Estimates, from a fitted model

For each compound: ML-estimated zero-frequency dielectric constant; ML-estimated electronic dielectric constant; ML-estimated heat conductivity [W/mK]
LaGa12As9P4: 14.1 11.0 4.79
Sr2FeSi2O7: 8.7 2.77 2.07
C0.3N0.7: 3.76 3.09 8.8
Ga5AlAs6: 12.5 10.5 11.8
CoRbO2: 9.1 3.88 5.2
RbCl0.2F0.8: 6.0 2.02 1.42
WScDyO6 (space group Pna21): 21.3 4.40 2.93
TaTiGaO6: 35.8 5.1 3.92
Be0.54Mg0.46O: 8.7 2.89 35.6
SmCs3Ge2O7: 10.2 3.07 1.10
Ho4Ti4NiO15: 29.0 4.68 2.00
Ba3Na2Ti3CrO13: 20.6 3.90 1.36
Li2NbCl7: 7.5 3.43 0.95
Sn0.6Ge0.4S: 25.3 11.7 0.93
Sr7Al2Rh6O19: 14.3 5.5 2.17
FeNb2Dy2SO12: 15.1 4.05 1.69